However they are worded, all statements below give machine-learned estimates of the named method's results, not calculations or measurements. Some random noise has been added.

Next is the first-neighbour pair formed by a single Cu atom replacing Si and Ba on a host lattice site in Si (Fd-3m) (remark: all defects neutral), where ML-predicted HSE06 puts the pair binding energy at 2.13 eV.
The ML-predicted r2SCAN value of the dopant segregation energy (positive if the dopant prefers the semiconductor interior to every interface site) for Mg occupying one Ge site at the plane of contact between ZrVSi (relaxed from COD 9008332) and Ge(110) (remark: an idealized interface) is -1.8 eV.
According to ML-predicted HSE06, the binding energy (drop in energy from two distant neutral defects to one neutral pair) for Br substituting for As next to Zr at a site normally held by Ga in InGaAs2 (P-4m2) equals about -0.1 eV.
If ML-predicted r2SCAN+rVV10 is used for Cu(001) deposited over Cl at an areal density of 3.7 nm^-2 on CoSi(110) (FeSi structure) (remark: this method has passed no lab check, and failed one on pairs that react), the resulting relaxed work of adhesion is 1.0 J/m2.
Method: ML-predicted r2SCAN+rVV10; property: interfacial work of separation; structure: the Mo(110)/polar orthorhombic hafnia-type ZrO2(210) interface with 13.8 atoms/nm² of Al (remark: this method failed a lab check: a work of adhesion's change between two substrates); value: about 1.5 J/m².
For one Na atom in an interstitial position placed at the Cr (bcc)-on-Ge(111) interface (remark: an idealized interface), ML-predicted r2SCAN gives the segregation energy per atom (most stable interface position minus a position inside the semiconductor) as about -0.5 eV.
The ML-predicted r2SCAN+rVV10 result for the relaxed film-substrate work of separation of an interface holding N at 5.6 atoms per nm² between Au(111) and Mo-ended Mo3Si(001) (A15 structure) (remark: this method has passed no lab check, and failed one on pairs that react) is about 1.7 J/m2.
The ML-predicted HSE06 value of the total complex binding energy (summed formation energies of the neutral constituents minus that of the neutral cluster) for a dopant-vacancy complex of composition InSeV in silicon is 4.9 eV.
Evaluating the interfacial segregation energy for a single As atom replacing Ge at the buried interface of Er3Si5-covered Ge(110) (remark: an idealized interface) with ML-predicted r2SCAN gives -1.00 eV.
Next is Pt on the B sublattice in the first coordination shell of substitutional Re on the B site in BAs, where ML-predicted HSE06 puts the binding energy (drop in energy from two distant neutral defects to one neutral pair) at 0.7 eV.
Checked the ML-predicted HSE06 total cluster binding energy for the dopant-decorated vacancy S3CV in silicon (remark: all defects neutral) and got 8.8 eV.
